an ML model of the study of a defect (r²SCAN, against HSE06's band edges) gives Mg on Ge's site in Mg2SnGeAs4 (I-4) (remark: further charges may be stable) a defect formation energy E_f (E_F at midgap, most favorable chemical potentials) of 1.40 eV. ML-r2SCAN gives Be3 Li1 Na1 O4 (I4/m) an effective mass of electrons of 0.57 m_0. ML-r²SCAN+rVV10 with HSE06 band edges gives Fm-3m BaF2(111) on top of R-3c Al2O3(01-12) a valence band lineup (BaF2 measured from Al2O3) of -2.51 eV. ML-r²SCAN+rVV10 predicts that I-42d CuAlSe2(110) on Pnma GdGaO3(001) (remark: this method failed a lab check) has a work of separation of 1.59 J/m2. ML-r²SCAN+rVV10 predicts that an At3 Ho1 Pb1(12-32) slab (R-3c) has a specific surface energy of 0.22 J/m2. ML-r²SCAN+rVV10 predicts that non-crystalline Al2O3-ZrO2-HfO2 (31.6 mol% Al2O3 and 28.9 mol% HfO2, balance ZrO2) (remark: a learned potential made the glass) has a mass density ρ_m of 5.58 g/cm3. ML-r2SCAN predicts that Fe3 Ga3 Ti1 (Pmmm) has a predicted E_gap of 0.00 eV. ML-r²SCAN+rVV10 gives non-crystalline Si0.95Al0.05OxNy (N/(N+O) = 0.61) (remark: a learned potential made the glass) a modulus of elasticity in tension of 190 GPa. ML-r2SCAN predicts that Ruddlesden–Popper K2NiF4 has a r2SCAN electronic dielectric constant of 2.18. ML-PBEsol predicts that Hf5V4Cu4Bi4Pt15 (Pmm2) has a shear modulus G of 62 GPa. ML-r2SCAN predicts that crystalline NbMgN2/a-ZrO2 (remark: a learned potential made the glass; this method failed a lab check) has a Φ_m,eff of 3.61 eV. ML-r2SCAN gives a P2 Pt1(10-14) slab (R-3m) a specific surface energy of 1.18 J/m2. ML-r2SCAN predicts that Ba1 Cu1 S1 Te2 Y1 (P4_2/nmc) has a low-frequency dielectric constant of 16.7. ML-r2SCAN gives TlAgSnF6 (C2/c) a m_h* of 14.1 m_0. ML-r²SCAN+U gives Fe5 O18 Rb3 Ru2 Ti2 (P-31m) a formation enthalpy of -1.93 eV per atom. ML-HSE06 predicts that HgC3NH4Cl2 (P-1) has a predicted E_gap of 4.02 eV. ML-r²SCAN+rVV10 gives non-crystalline CaO-SnO2-In2O3 (24.4 mol% SnO2 and 11.1 mol% In2O3, balance CaO) (remark: a learned potential made the glass) a formation energy E_f of -2.47 eV per atom. ML-r2SCAN gives non-crystalline ZnO-SnO2-SiO2 (36 mol% SnO2 and 8 mol% SiO2, balance ZnO) (remark: a learned potential made the glass) a zero-frequency dielectric constant of 13.5. ML-r²SCAN+rVV10 with HSE06 band edges gives P2/c ScNbO4(010) on top of Fm-3m PbTe(100) a valence band lineup (ScNbO4 measured from PbTe) of -3.38 eV. ML-r2SCAN predicts that an Ag2 Au1 Y3(111) slab (P4/mmm) has an E_vac − E_F of 3.12 eV. ML-r²SCAN+rVV10 predicts that a pair of Al_In and In_Al antisite defects in Al7 In1 Sb8 (C2) (charge: 0) has a close anti-site pair energy of -0.07 eV. ML-r2SCAN predicts that the Pd5B2/Si(111) interface has an interfacial energy γ of -0.17 J/m2. ML-r2SCAN gives non-crystalline WO3-TiO2-BaO-Ta2O5 (31.4 mol% TiO2, 19.5 mol% BaO and 8.1 mol% Ta2O5, balance WO3) (remark: a learned potential made the glass) a zero-frequency dielectric constant of 15.2. ML-r2SCAN predicts that a neutral Co vacancy in Co5 Cr6 Ga1 (Cm) (Co-rich conditions) has a defect formation enthalpy ΔH_f of 1.57 eV. ML-DD-RSH-CAM with spin-orbit coupling predicts that Ba3 Ga4 O9 (P-1) has a predicted E_gap of 6.53 eV. ML-r²SCAN+rVV10 gives monolayer GeS on Bi(0001) an unrelaxed work of separation W_sep of 0.36 J/m2. ML-r²SCAN+rVV10 with HSE06 band edges predicts that P6_3/mmc Nb2AlC(0001)/P4_2/mnm SnO2(110), fit 2 (remark: this method failed a lab check) has a barrier height Φ_Bn of -0.45 eV. ML-r²SCAN+rVV10 predicts that a K2 S1 Sb2 Se11 Te4(10-11) slab (R-3m) has a specific surface energy of 0.28 J/m2. ML-r2SCAN gives Ag1 Cu1 Ga2 Se4 (I-4) a predicted E_gap of 0.54 eV. ML-r²SCAN+rVV10 gives non-crystalline Si0.96Al0.04OxNy (N/(N+O) = 0.66) (remark: a learned potential made the glass) a formation energy E_f of -1.62 eV per atom. ML-r2SCAN predicts that PbRuF6 (P-1) has a m_h* of 9.3 m_0. ML-r2SCAN predicts that the (10-11) surface of TiPt2Al4 (R-3m) has an E_vac − E_F of 4.14 eV.